These calculated values have been blurred a little, so none is exact

## monoclinic HfO2, V_O defect and Sn occupying one Hf site side by side
approximate HSE06 results
binding energy evaluated at the host's own trapped hole's level: 0.25 eV

## hexagonal La2O3, F on O's site next to Zr on La's site
approximate HSE06 results
thermodynamic charge transition level (+1/0) from the valence band: 4.01 eV

## wurtzite AlN, C-on-N substitution next to a single N vacancy
approximate HSE06 results
binding energy for E_F pinned at mid-gap: 1.07 eV

## CdTe (space group F-43m), diffusing Sb interstitials in charge state +3, zinc-blende
approximate r2SCAN results
migration energy (in all three dimensions): 0.21 eV

## C (space group Fd-3m), substitutional B on the C sublattice diffusing with a C vacancy in charge state -2, diamond-cubic, unpaired electrons: 1
approximate HSE06 results
diffusion barrier (in all three dimensions): 4.14 eV

## Y3Al5O12 (space group Ia-3d), interstitial Co carrying total charge +3, garnet, unpaired electrons: 4
approximate HSE06 results
kinetic barrier to long-range diffusion (in all three dimensions): 1.1 eV

## zinc-blende InP, nearest-neighbour configuration of Se occupying one P site and Cd substituting for In
approximate HSE06 results
equilibrium binding energy at the conduction band's bottom: 1 eV

## SnO2 (space group P42/mnm), +3 state of Sb in interstitial configuration, rutile
approximate HSE06 results
kinetic barrier to long-range diffusion (along [1 -1 0]): 1.58 eV

## Ag, O interstitial, fcc
approximate r2SCAN results
diffusion barrier (in all three dimensions): 0.75 eV

## α-Al2O3, 1NN complex of a vacant Al site with Zn substituting for Al
approximate HSE06 results
remark: Zn_Al–v_Al can rearrange into a lower defect; v_Al can rearrange into a lower defect
binding energy (positive if they attract) (Zn_Al(-1) + v_Al(-1) → Zn_Al–v_Al(-2)): 0 eV

## zinc-blende GaAs, Cu_Ga-Te_As pair
approximate HSE06 results
charge-neutral pair binding energy: 1.7 eV

## β-Ga2O3, Sn on Ga's site next to a vacancy of O
approximate HSE06 results
binding energy (attraction positive) for Sn_Ga(+1) + v_O(0) → Sn_Ga–v_O(+1): 0.14 eV

## GaP (space group F-43m), vacancy-mediated Ca diffusion, zinc-blende, on Ga's site, paired with a vacancy of Ga, charge -4
approximate HSE06 results
remark: The guest and the vacancy have formal charges of one sign, so they may repel, and be kept together only by the definition; The r2SCAN search in 216 sites also met a path whose top is at only about 1.9 eV
kinetic barrier to long-range diffusion (in all three dimensions): 2.31 eV

## cubic Y2O3, Ge on Y's site next to interstitial O
approximate HSE06 results
remark: the host may rearrange around Ge_Y–O_i(+3)
thermodynamic charge transition level (+3/+2) from the valence band: 0.57 eV

## rock-salt TiN, P_N bound to a nearest-neighbour N vacancy
approximate r2SCAN results
migration barrier (in all three dimensions): 3.62 eV

## wurtzite GaN, extra, interstitial H atom paired with a H atom at an interstitial site
approximate HSE06 results
defect-pair binding energy for H_i(+1) + H_i(+1) → H_i–H_i(+2): -0.08 eV

## rhombohedral LaAlO3, interstitial Sn atoms, q = 0
approximate HSE06 results
remark: r2SCAN's barrier changed by -0.60 eV from the smaller supercell to the larger, so it may not be converged in the cell's size
energy barrier for diffusion (excluding formation) (in all three dimensions): 1.43 eV

## bixbyite In2O3, Ge occupying one In site adjacent to Zr occupying one In site
approximate HSE06 results
binding energy for Ge_In(+1) + Zr_In(+1) → Ge_In–Zr_In(+2): -0.27 eV

## BN (space group F-43m), Br interstitial, q = -1, zinc-blende
approximate r2SCAN results
long-range migration barrier (in all three dimensions): 4.07 eV

## rutile GeO2 (space group P42/mnm), Al_Ge-F_O complex
approximate HSE06 results
binding energy (positive if they attract) (between neutral defects): 4.06 eV

## 4H-SiC, substitutional Cl on the C sublattice next to Sc at a Si site
approximate HSE06 results
+1/0 charge-state transition energy above the VBM: 2.88 eV

## silicon, complex of sulfur replacing a silicon atom and selenium at a silicon site
approximate HSE06 results
charge-conserving binding energy for S_Si(+1) + Se_Si(0) → S_Si–Se_Si(+1): 2.16 eV

## CuAu-type InGaAs2, single Zn atom replacing Ga directly beside a vacancy on the In sublattice, an ordered alloy
approximate HSE06 results
remark: Zn_Ga–v_In(0) can rearrange into a lower defect; the host may rearrange around Zn_Ga–v_In(0); v_In can rearrange into a lower defect
equilibrium binding energy at mid-gap: 0.7 eV

## α-SnO (space group P4/nmm), nearest-neighbor pair of Y replacing a Sn atom and Ga on the Sn site
approximate HSE06 results
+2/0 level relative to the VBM: 0.15 eV

## Hf0.5Zr0.5O2 in hafnia's polar orthorhombic form, with Hf and Zr in alternate (001) planes, Sc_Hf-W_Hf pair
approximate HSE06 results
transition level above valence band (+2/+1): 0.34 eV

## bixbyite Sc2O3, N_O substitution
approximate HSE06 results
position of the 0/-1 level above the VBM: 2.13 eV

## ZnS (space group F-43m), Ru migration by the interstitial mechanism, zinc-blende, charge +2
approximate r2SCAN results
remark: If the spin changes on the way, to 2 unpaired electrons, the barrier in r2SCAN in the smaller cell could be as low as 1.80 eV; If the spin changes on the way, to 4 unpaired electrons, the barrier in r2SCAN could be as low as 1.71 eV; If the spin changes on the way, to 4 unpaired electrons, the barrier in HSE06 could be as low as 1.87 eV
diffusion barrier (in all three dimensions): 2.05 eV

## InGaZnO4 (space group P2/m), first-neighbour pair formed by the Zn monovacancy and substitutional Al on the Ga site, an ordered alloy
approximate HSE06 results
remark: Al_Ga–v_Zn can rearrange into a lower defect
Fermi-level-dependent binding energy at the conduction band's bottom: 0.23 eV

## bulk 2H-MoS2, complex of P in place of one S atom and Ta substituting for Mo
approximate HSE06 results
energy released by the reaction P_S(-1) + Ta_Mo(-1) + 2 h⁺ → P_S–Ta_Mo(0): -0.41 eV

## zinc-blende AlAs, substitutional beryllium on the aluminum sublattice paired with a Be_Al substitution
approximate HSE06 results
energy released by the reaction Be_Al(-1) + Be_Al(-1) + 2 h⁺ → Be_Al–Be_Al(0): 0.01 eV

## W, Pt_W with a neighbouring V_W, bcc
approximate r2SCAN results
rate-limiting migration barrier (in all three dimensions): 2.17 eV

## tungstenite (WS2) (space group P63/mmc), one H atom in an interstitial position and a single W vacancy side by side
approximate HSE06 results
E(-1/-2) − E_VBM: 1.07 eV